Estimated by a model fitted to DFT

crystal & theory & remark & W$_{sep}$ [J/m^2] \\
\hline
CoPt(101) on top of Cu$_2$ZnSiTe$_4$(110) & estimated r2SCAN+rVV10 & this method failed a lab check: work of separation & 1.52 \\
NbAu$_2$(10-10) on top of Ta$_2$N(11-2-1) & estimated r2SCAN+rVV10 & - & 4.72 \\
SrBiO$_3$(10-1) on top of AgInSe$_2$(110) & estimated r2SCAN+rVV10 & - & 1 \\
WN(0001) on top of RuO$_2$(100) & estimated r2SCAN+rVV10 & - & 4.83 \\
NiSi(001) on top of RbTbSe$_2$(10-11) & estimated r2SCAN+rVV10 & this method failed a lab check: work of separation & 0.74 \\
NbIr$_3$(111) on top of rhombohedral Al$_2$O$_3$(0001) & estimated r2SCAN+rVV10 & this method failed a lab check: work of separation & 2.09 \\
Al(111) bonded to WSi$_2$(101) & estimated r2SCAN+rVV10 & this method has passed no lab check, and failed one on pairs that react & 2.45 \\
VIr$_3$(110) on top of HfGe$_2$(021) & estimated r2SCAN+rVV10 & - & 3.97 \\
HfS$_3$(001) on top of Li$_2$S(110) & estimated r2SCAN+rVV10 & - & 0.27 \\
TiC(100) on top of Ti$_2$GaC(0001) & estimated r2SCAN+rVV10 & - & 4.08 \\
Fm-3m KH(110) on Pnma LaLuO3(100) & estimated r2SCAN+rVV10 & - & 0.78 \\
PtSi(101) on top of KSmS$_2$(0001) & estimated r2SCAN+rVV10 & this method failed a lab check: work of separation & 0.37 \\